# Neural-network predictions

Q: What does ML-r²SCAN give for the Al3MgGeN5(0 1 0) surface (Pc) (from the bulk band edges)?
A: The IP is 5.71 eV.

Task: estimate the ML-HSE06 result for the (102) surface of BaCa3Ge2O8 (P21/c) (from the bulk band edges).
Answer: IP 6.36 eV

Q: What does ML-r²SCAN give for the Hf2PbO5(2 1 -1) surface (P21/c) (from the bulk band edges)?
A: The IP is 6.07 eV.

Task: estimate the ML-r²SCAN result for the SnTi2RbO7(1 1 -1) surface (C2/c) (from the bulk band edges).
Answer: IP 6.26 eV